Properties predicted by machine learning for real and hypothetical materials (not calculations).

[ML-HSE06] Na3SrCd3Ga3F20 [P-31c]: electronic part of the relative permittivity (εel) = 2.10
[ML-r2SCAN] Mg4SnPb3O12 [R-3m]: r2SCAN electronic dielectric constant = 4.49
[ML-r2SCAN] MgZn2CrN4 [I-42m]: electronic part of the relative permittivity (εel) = 7.64
[ML-r2SCAN] Zn2MoO4(TeO3) [P21]: electronic part of the relative permittivity (εel) = 3.79